formula & space group & theory & reflectance below the gap \\
\hline
Ti$_2$PtO$_6$ & P4$_2$/mnm, No. 136 & ML-r2SCAN+U and HSE06 & 0.198 \\
CsSn$_3$O$_{19}$P$_5$ & Cm, No. 8 & ML-r2SCAN meta-GGA & 0.0582 \\
Cd$_6$Zr$_9$YLiP$_4$O$_{36}$ & C2/c, No. 15 & ML-r2SCAN meta-GGA & 0.109 \\
Mo$_2$MgO$_7$ & P2$_1$/c, No. 14 & ML-HSE06 hybrid DFT & 0.0661 \\